Machine-learning estimates for possibly hypothetical materials

formula & theory & valence band offset E_v(film) − E_v(substrate) [eV] \\
\hline
Ag₂SiS₃(101̄)/BaZrN₂(001) interface & ML-r²SCAN+rVV10 with HSE06 band edges & -1.82 \\
SrO(100)/Bi₁₂GeO₂₀(110) interface & ML-r²SCAN+rVV10 with HSE06 band edges & 0.11 \\
YPtSb(110)/ScAlN₂(010) [wurtzite (10-10)] interface, lattice match 3 & ML-r²SCAN+rVV10 with HSE06 band edges & 2.37 \\
ZrSiO₄(100)/hexagonal MoTe₂(0001) interface & ML-r²SCAN+rVV10 with HSE06 band edges & -3.80 \\
I4/mmm K2HgO2(110) on F-43m InSb(110) & ML-r²SCAN+rVV10 with HSE06 band edges & -2.41 \\
AlP(110)/LaLuO₃(001) interface & ML-r²SCAN+rVV10 with HSE06 band edges & 1.93 \\
I41/amd Mg2NF(001) on R-3c Al2O3(01-12) & ML-r²SCAN+rVV10 with HSE06 band edges & 1.87 \\
FeP₂(101)/KZnF₃(100) interface & ML-r²SCAN+rVV10 with HSE06 band edges & 2.89 \\